Machine-learning estimates, not calculations

Compound	Functional	Remark	Result
Si-terminated FeSi-structured CoSi(111)–Ca(001) interface	ML-r²SCAN+rVV10	this method has passed no lab check, and failed one on pairs that react	ideal work of separation (W_sep) 2.67 J m-2
hexagonal SrPd5(11-21) grown on corundum-type Mg4Nb2O9(0001)	ML-r²SCAN+rVV10	this method failed a lab check: work of separation	separation work 1.15 J m-2